GeSe2S6 [R3, rhombohedral], temp. 300 K
functional: ML-r²SCAN+rVV10
median group speed of heat-conducting phonon modes: 2.4 km/s

ZnOF [C2/m], at 300 K
functional: ML-r²SCAN+U
median group speed of heat-conducting phonon modes: 2.8 km/s